# Neural-network predictions for known or invented materials (not simulated directly)

[ML-hybrid DFT (HSE06)] SiO2 (Ibam), (100) surface, from the bulk band edges: ionisation energy = 10.22 eV
[ML-r²SCAN+U] Ca₂CoSeO₆ (001) surface (P2₁/c, No. 14), from the bulk band edges: ionisation energy = 4.22 eV
[ML-DFT (r2SCAN)] FrMgIn₃F₁₂ (100) surface (P2₁2₁2₁, No. 19), from the bulk band edges: ionisation energy = 9.49 eV
[ML-hybrid DFT (HSE06)] ZrRhBi (F-43m), (110) surface, from the bulk band edges: ionisation energy = 4.20 eV
[ML-r²SCAN+U] Zn3As4O10Cl2 (C2/m), (021) surface, from the bulk band edges: ionisation energy = 7.32 eV
[ML-hybrid DFT (HSE06)] Mn₄Be₄Sn₃O₁₄ (311̄) surface (C2/m, No. 12), from the bulk band edges: ionisation energy = 5.89 eV
[ML-r²SCAN+rVV10] Cs₃Al₂Br₉ (101̄2) surface (P6₃/mmc, No. 194), from the bulk band edges: ionisation energy = 6.57 eV
[ML-hybrid DFT (HSE06)] ZnAlMoS₄ (101) surface (Imm2, No. 44), from the bulk band edges: ionisation energy = 5.62 eV